Calculated results with some random noise added

According to approximate HSE06, interstitial O paired with interstitial O in diamond-cubic Ge has a binding energy evaluated at mid-gap of 0.16 eV.
According to approximate HSE06, the first-neighbour pair formed by the H_i defect and Ga occupying one Zn site in InGaZnO4 (P2/m) (an ordered alloy) (remark: at or just beyond a band edge in HSE06) has a ε(+2/0) − E_V of 3.56 eV.
At the approximate r2SCAN level, Na(Be) diffusing via V(Be) in charge state -3 in BeO (wurtzite) (remark: The guest and the vacancy have formal charges of one sign, so they may repel, and be kept together only by the definition) shows a diffusion barrier (within the (0 0 1) plane) of 1.75 eV.
At the approximate HSE06 level, substitutional Na on the Cu site directly beside the Zn_Cu substitutional defect in cuprite Cu2O shows a neutral complex dissociation energy of 0.13 eV.
According to approximate HSE06, Ti at a site normally held by Hf adjacent to Si substituting for Hf in hafnon, HfSiO4 has a transition level above valence band (+1/0) of 0.42 eV.
At the approximate HSE06 level, the Ca_Zr-Hf_Zr complex in monoclinic ZrO2 (P21/c) (remark: the host may rearrange around Ca_Zr–Hf_Zr(0); the host may rearrange around Ca_Zr(0)) shows a binding energy (positive if they attract) (between neutral defects) of -0.15 eV.
At the approximate HSE06 level, the 1NN complex of one W atom in place of a host Hf atom with an interstitial H atom in HfZrO4 (Pc) (an ordered alloy) (remark: some electrons of W_Hf–H_i(-5) may be the host's own; W_Hf–H_i(-5) may not be converged; the host may rearrange around W_Hf–H_i(-5); some electrons of W_Hf(-6) may be the host's own; W_Hf(-6) may not be converged; the host may rearrange around W_Hf(-6)) shows a binding energy for E_F pinned at the conduction band's bottom of 0.55 eV.
At the approximate HSE06 level, Pd(i) [+2] in quartz-type GeO2 shows a kinetic barrier to long-range diffusion (along [0 0 1]) of 0.69 eV.
According to approximate HSE06, C in place of one O atom paired with a vacancy on the O site in monoclinic HfO2 (remark: at or just beyond a band edge in HSE06) has a ε(-2/-3) above the valence band maximum of 5.71 eV.
At the approximate HSE06 level, Al on Si's site next to Pt on Si's site in silicon shows a binding energy (attraction positive) for Al_Si(-1) + Pt_Si(0) → Al_Si–Pt_Si(-1) of 0.31 eV.
According to approximate HSE06, the 1NN complex of F at an interstitial site with Hf at a site normally held by Si in α-quartz SiO2 (remark: Hf_Si–F_i can rearrange into a lower defect; F_i can rearrange into a lower defect) has a binding energy (positive if they attract) (Hf_Si(0) + F_i(-1) → Hf_Si–F_i(-1)) of 0.98 eV.
According to approximate HSE06, S on the N site next to Sc on the Ga site in hexagonal GaN has a neutral-state association energy of 0.05 eV.
According to approximate HSE06, interstitial Cr diffusion in ZnTe (F-43m) (zinc-blende, charge +1, unpaired electrons: 5) has a hopping barrier for long-range diffusion (in all three dimensions) of 0.62 eV.
According to approximate r2SCAN, Co atom at an interstitial site in the 0 charge state in SiC (F-43m) (3C, unpaired electrons: 1) has a migration barrier (in all three dimensions) of 2.19 eV.
At the approximate HSE06 level, a H atom at an interstitial site beside a Cl atom occupying a S site in 2H-WS2 shows a complex binding energy, Cl_S(0) + H_i(0) → Cl_S–H_i(0) of 0.72 eV.
According to approximate HSE06, a complex of substitutional Na on the Ca sublattice and O substituting for F in fluorite CaF2 (remark: the host may rearrange around O_F(+2)) has a complex binding energy for total charge +2 of 2.09 eV.